film of HfC on Ga2AsSb(001) / ML-r2SCAN with HSE06 band edges (remark: this method failed a lab check) / n-type barrier height 0.02 eV
film of MoNi4 on 6H-SiC(000-1) / ML-r2SCAN with HSE06 band edges (remark: this method failed a lab check) / n-type barrier height 1.13 eV
film of MoSi2 on β-Ga2O3(-201) / ML-r2SCAN with HSE06 band edges (remark: this method failed a lab check) / n-type barrier height -0.08 eV
film of PtCoO2 on Ge(110) / ML-r2SCAN with HSE06 band edges (remark: this method failed a lab check) / n-type barrier height 0.32 eV
film of TiSb on Si(100), with segregated Ag / ML-r2SCAN with HSE06 band edges (remark: this method failed a lab check) / n-type barrier height 0.33 eV
film of LuSi on GaN(000-1) / ML-r2SCAN with HSE06 band edges (remark: this method failed a lab check) / n-type barrier height 0.65 eV
film of VRh on AlGaSb2(001) / ML-r2SCAN with HSE06 band edges (remark: this method failed a lab check) / n-type barrier height 0.54 eV
film of FePt3 on CdZnTe2(001) / ML-r2SCAN with HSE06 band edges (remark: this method failed a lab check) / n-type barrier height 0.82 eV